compound, space group, case, functional, remark, result
β-Al0.75In0.25GaO3–β-(Al0.75Ga0.25)2O3 heterointerface (substrate: β-Ga2O3(−201)), -, -, an ML model of a dielectric-dependent hybrid with spin–orbit coupling, this method failed a lab check, VBO (first layer relative to the second layer) 0.4 eV
I4/mmm Ba3In2O6(001) on Pm-3m RbGeI3(100), -, -, ML-r2SCAN+rVV10, this method failed a lab check, ideal work of separation (W_sep) 0.6 J m-2
crystalline HfAlN2 on amorphous HfO2 with 7 O/nm² between them, -, -, ML-r2SCAN, a learned potential made the glass, W_sep (unrelaxed) 5.4 J m-2
Ni2Ir3, Immm, (011) surface, an ML model of the study of adsorption in HSE06+D4 (starting from r2SCAN's structures), -, ΔE_ads of H (HSE06-D4) -0.8 eV
K4NiF6, R-3c, -, ML-r2SCAN+U, without LO-TO splitting, highest optical phonon frequency at Γ 403 cm⁻¹
MgGeN2, Pna21, Al on Mg's site, ML-HSE06, further charges may be stable, (0/+) CTL above the VBM 4.1 eV
amorphous Al36Si26B19Ba19 oxide, -, -, ML-r2SCAN with HSE06's shift, a learned potential made the glass; this method failed a lab check, predicted Tauc-plot optical bandgap 6.3 eV
interface between crystalline Zr3TiN4 and a-Al2O3, -, -, ML-r2SCAN, a learned potential made the glass; this method failed a lab check, WF_eff 3.1 eV
Fm-3m NaH(100) on P41212 SiO2(001), -, -, ML-r2SCAN+rVV10 with HSE06 band edges, -, VBO (film relative to the substrate) 3.3 eV
"BaWO4(101) [I4_1/a] with a ZrMo2(111) [Fd-3m] overlayer, coincidence cell 2", -, -, ML-r2SCAN+rVV10, this method failed a lab check, ideal work of separation (W_sep) 1.4 J m-2
"SiAlTiOxNy glass (Si:Al:Ti = 51:34:15, O:N = 70:30)", -, -, ML-r2SCAN with HSE06's shift, a learned potential made the glass; this method failed a lab check, predicted Tauc-plot optical bandgap 3.7 eV
bilayer VMnTe2, -, -, ML-r2SCAN+rVV10, this method failed a lab check, work of adhesion (W_ad) 0.36 J m-2